Surrogate-model predictions for materials that may not exist (not simulated directly).

ML-r2SCAN with HSE06 band edges run on ScPd₃ on an AlGaN₂(0001) substrate (remark: this method failed a lab check) finished: electron barrier = 2.18 eV
ML-HSE06 run on Os₄Te₃Se₅ [No. 146] finished: estimated band gap = 0.53 eV
ML-r2SCAN+rVV10 run on amorphous Mo91Y9 oxynitride with 74% N (remark: a learned potential made the glass) finished: formation energy = -1.05 eV/atom
ML-r2SCAN run on SiCuZn₂ [No. 67] finished: formation energy = 0.05 eV/atom